Surrogate-model predictions

According to surrogate HSE06, substitutional Na on the Hf site with Mg occupying one Hf site as its nearest neighbour in monoclinic HfO2 (space group P21/c) has a binding energy (positive if they attract) (Mg_Hf(-2) + Na_Hf(-3) → Mg_Hf–Na_Hf(-5)) of -1.1 eV. According to estimated HSE06, the first-neighbour pair formed by a single Be atom replacing Si and Na at an interstitial site in silicon has a binding energy (positive if they attract) (Be_Si(-2) + Na_i(+1) → Be_Si–Na_i(-1)) of 0.95 eV. According to ML-estimated HSE06, the Sn-on-Zr substitution directly beside a vacant O site in monoclinic ZrO2 (space group P21/c) has a binding energy (positive if they attract) (between neutral defects) of 1.98 eV. According to ML-estimated HSE06, a vacancy of Si next to interstitial Fe in zircon, ZrSiO4 has a charge-neutral pair binding energy of 6.65 eV. According to surrogate HSE06, a nearest-neighbor pair of a Ca vacancy and a Ti atom occupying a Ca site in CaF2 (space group Fm-3m) has a fixed-charge binding energy (q = +2) of 0.63 eV. At the surrogate HSE06 level, a Hf_Si substitution next to a Li interstitial in orthorhombic Si2N2O shows a binding energy of the complex formed via Hf_Si(0) + Li_i(-1) → Hf_Si–Li_i(-1) of 1.38 eV. At the ML-predicted HSE06 level, the first-neighbour pair formed by an empty Ga lattice site and one In atom in place of a host Ga atom in wurtzite GaN shows a fixed-charge binding energy (q = +1) of 0.08 eV. At the ML-HSE06 level, Be on Ge's site next to N on O's site in tetragonal GeO2 shows a pair binding energy at total charge +3 of 4.04 eV. At the ML-estimated HSE06 level, the As_O-Hf_La complex in hexagonal La2O3 (space group P-3m1) shows a binding energy (positive if they attract) (As_O(-1) + Hf_La(+1) → As_O–Hf_La(0)) of 0.91 eV. At the estimated HSE06 level, substitutional Mg on the Zn site in the first coordination shell of N at an interstitial site in zinc-blende ZnSe shows a binding energy for Mg_Zn(0) + N_i(0) → Mg_Zn–N_i(0) of 0.33 eV. According to surrogate HSE06, La on Si's site next to Zr on Si's site in β-Si3N4 (space group P63/m) has a binding energy (positive if they attract) (La_Si(-1) + Zr_Si(-1) → La_Si–Zr_Si(-2)) of -0.14 eV. According to estimated HSE06, the first-neighbour pair formed by interstitial F and Mn substituting for Ga in cubic GaAs has a binding energy, neutral complex from neutral partners of 0.64 eV.